# A fitted model's guesses for possibly hypothetical materials (not calculations)

ML-r2SCAN+rVV10 with HSE06 band edges predicts that the K(110)/CaO(001) interface has an electron barrier of 1.96 eV.

ML-r2SCAN+rVV10 with HSE06 band edges gives the Fe(110)/CaCO₃(101̄4) interface an electron barrier of 3.30 eV.

ML-r2SCAN+rVV10 with HSE06 band edges predicts that the Ga(010)/CaF₂(111) interface has an electron barrier of 3.90 eV.

ML-r2SCAN+rVV10 with HSE06 band edges predicts that the CuPd(110)/K-terminated KMgF₃(001) interface has an electron barrier of 5.57 eV.

ML-r2SCAN+rVV10 with HSE06 band edges predicts that the Cr(110)/BaWO₄(001) interface has an electron barrier of 1.50 eV.

ML-r2SCAN+rVV10 with HSE06 band edges gives the Ni(001)/AlN(112̄0) interface an electron barrier of 3.09 eV.

ML-r2SCAN+rVV10 with HSE06 band edges predicts that the Ir(001)/Sr-terminated SrSnO₃(010) interface has an electron barrier of 0.65 eV.

ML-r2SCAN+rVV10 with HSE06 band edges predicts that Rh(111) on BaO(001) (rock salt structure) has an electron barrier of 1.74 eV.

ML-r2SCAN+rVV10 with HSE06 band edges predicts that the In(101)/Sc₂O₃(110) interface has an electron barrier of 1.93 eV.

ML-r2SCAN+rVV10 with HSE06 band edges gives the Pt(111)/Zr-terminated CaZrO₃(010) interface an electron barrier of 3.05 eV.

ML-r2SCAN+rVV10 with HSE06 band edges predicts that the Cu(111)/K-terminated KMgF₃(001) interface has an electron barrier of 5.79 eV.

ML-r2SCAN+rVV10 with HSE06 band edges gives AgMg(110) on Hf-ended SrHfO3(010) (orthorhombic perovskite structure) an electron barrier of 1.77 eV.

ML-r2SCAN+rVV10 with HSE06 band edges gives the Ag(001)/rutile-type GeO₂(100) interface an electron barrier of -0.33 eV.

ML-r2SCAN+rVV10 with HSE06 band edges predicts that the Au(111)/CaCO₃(101̄4) interface has an electron barrier of 4.48 eV.

ML-r2SCAN+rVV10 with HSE06 band edges predicts that the Na(110)/Sc₂Si₂O₇(110) interface has an electron barrier of 0.92 eV.

ML-r2SCAN+rVV10 with HSE06 band edges gives the Pd(111)/TeO₂(101) interface an electron barrier of 1.95 eV.

ML-r2SCAN+rVV10 with HSE06 band edges predicts that the Ce(111)/AlF₃(112̄0) interface has an electron barrier of 2.36 eV.

ML-r2SCAN+rVV10 with HSE06 band edges predicts that Pt3Sn(111) on WO3(001) (monoclinic tungsten trioxide structure) has an electron barrier of 0.34 eV.

ML-r2SCAN+rVV10 with HSE06 band edges gives the Co(0001)/TiO2-terminated SrTiO₃(001) interface an electron barrier of 0.35 eV.

ML-r2SCAN+rVV10 with HSE06 band edges predicts that the CuZn(110)/Sr-terminated SrZrO₃(010) interface has an electron barrier of 2.14 eV.

ML-r2SCAN+rVV10 with HSE06 band edges predicts that the Pd(001)/CaTiO₃(100) interface has an electron barrier of 0.61 eV.

ML-r2SCAN+rVV10 with HSE06 band edges predicts that the W(110)/ZnGa₂O₄(001) interface has an electron barrier of 0.63 eV.

ML-r2SCAN+rVV10 with HSE06 band edges gives Ni(001) on Cu2O(111) (cuprite structure) an electron barrier of 1.00 eV.

ML-r2SCAN+rVV10 with HSE06 band edges predicts that Al(111) on CaCO3(10−14) (calcite structure) has an electron barrier of 2.77 eV.